Crystal	Method	Remark	Effective work function [eV]
a-Al$_{2}$O$_{3}$ with an In$_{3}$La overlayer	ML-r²SCAN	a learned potential made the glass; this method failed a lab check	3.54